# Values estimated by a neural network (not first-principles results)

When amorphous Au60Ti40 oxide is calculated with ML-r²SCAN+rVV10 (remark: a learned potential made the glass), the per-atom formation energy is -1.97 eV atom⁻¹.

We ran ML-r²SCAN+rVV10 with HSE06 band edges on Si2CN4(100) covered by SiSe2(010) and found that its valence band offset ΔEv (positive if lower in Si2CN4) is 0.78 eV.

We ran ML-r²SCAN+rVV10 on triclinic AgMg3Rb2Sb3 (P-1) and found that its ΔEf is -0.58 eV atom⁻¹.

When the silver–hafnium anti-site defect pair in tetragonal AgHf (P4/nmm) (charge: 0) is calculated with ML-r2SCAN meta-GGA, the formation energy of a close antisite pair is 2.10 eV.

We ran ML-r2SCAN meta-GGA on monoclinic La4MnCrAs8Pt6 (Pm) and found that its ωp is 2.54 eV.

When cubic dipotassium oxide (K2O) (Fm-3m) (T/K = 300) is calculated with ML-r²SCAN+rVV10, the kL (no isotope scattering) is 4.9 W/mK.

When an Al(100)/Hf2N2S(01-11) stack, coincidence cell 3 is calculated with ML-r²SCAN+rVV10 with HSE06 band edges (remark: this method failed a lab check), the n-type barrier height is 0.17 eV.

When a film of Ti3Ir on a-Al2O3, interfacial oxygen 2 nm⁻² is calculated with ML-r2SCAN meta-GGA (remark: a learned potential made the glass; this method failed a lab check), the effective work function is 3.78 eV.

We ran ML-r²SCAN+rVV10 on Lu16ZnW2O28 (P1) and found that its shear modulus of elasticity is 66 GPa.

We ran ML-r2SCAN meta-GGA on the Cu host with Bi solute at T = 900 K and found that its Gibbs energy of GB segregation is -1.00 eV.

When rhombohedral NbY3N (R-3c) is calculated with ML-r2SCAN meta-GGA, the ωp is 2.27 eV.

When Ba4Ti2MnIn (R-3m) is calculated with ML-r2SCAN meta-GGA, the estimated bandgap is 0.00 eV.